{"compound": "Pm-3m ThRh3(100)/Fm-3m Au(100) interface", "method": "ML-r2SCAN+rVV10", "remark": "this method failed a lab check", "ideal work of separation [J m-2]": 3.6}
{"compound": "cubic Ge9Al3Sn", "space_group": "P-43m", "method": "ML-r2SCAN", "estimated E_g [eV]": 0.0}
{"compound": "In0.3125Ga0.6875As/Al0.6875Ga0.3125As on GaAs(001)", "method": "ML-HSE06 + SOC", "remark": "this method failed a lab check", "valence band offset of In0.3125Ga0.6875As with respect to Al0.6875Ga0.3125As [eV]": 0.5}
{"compound": "amorphous Si59Mg24Al17 oxide", "method": "ML-r2SCAN with HSE06's shift", "remark": "a learned potential made the glass; this method failed a lab check", "estimated E_g (Tauc) [eV]": 6.3}
{"compound": "amorphous In52Zn35Ag13 oxide", "method": "ML-r2SCAN+rVV10", "remark": "a learned potential made the glass", "formation energy [eV/atom]": -1.6}
{"compound": "ZrH/diamond(001) stack", "method": "ML-r2SCAN with HSE06 band edges", "remark": "this method failed a lab check", "n-SBH [eV]": 4.1}
{"compound": "monoclinic KSrP3O9", "space_group": "Cc", "system": "K diffusing interstitially, ion charge: 1, path: the easiest", "method": "ML-HSE06 on a learned potential's paths", "activation barrier for hopping [eV]": 0.8}
{"compound": "film of P63mc CdSe(11-20) on P42/mnm MnF2(100)", "method": "ML-r2SCAN+rVV10 with HSE06 band edges", "valence band offset of CdSe with respect to MnF2 [eV]": 0.9}
{"compound": "orthorhombic Cs4Mg3F10", "space_group": "Cmce", "method": "ML-r2SCAN+U", "effective mass (holes) [m₀]": 18}
{"compound": "a-ZrO2-HfO2-Y2O3 (molar ratio 50:36.4:13.6)", "method": "ML-r2SCAN", "remark": "a learned potential made the glass", "static dielectric constant": 21}
{"compound": "a-Zr0.9La0.1O1.16N0.52", "method": "ML-r2SCAN+rVV10", "remark": "a learned potential made the glass", "Young modulus [GPa]": 138}
{"compound": "orthorhombic SnHgBiClO4", "space_group": "Pnma", "method": "ML-HSE06", "static ε_r": 21}
{"compound": "tetragonal BeZnGe2As4", "space_group": "I-4", "system": "substitutional Cr impurity at the As site (Cr(As))", "method": "ML-HSE06", "remark": "further charges may be stable", "transition level ε(0/-) measured from the VBM [eV]": 0.5}
{"compound": "monoclinic Sr6AsP2N", "space_group": "P21/c", "method": "ML-r2SCAN", "shear modulus G [GPa]": 22}
{"compound": "monoclinic Lu2MoO6", "space_group": "C2/c", "method": "ML-r2SCAN", "direction-averaged phonon thermal conductivity of the isotopically pure crystal at 300 K from the Boltzmann transport equation with r2SCAN [W/m-K]": 2.7}
{"compound": "Sb", "space_group": "R-3m", "system": "dilute Mn solute", "method": "ML-r2SCAN+rVV10", "solution energy relative to the elemental solute [eV]": 0.6}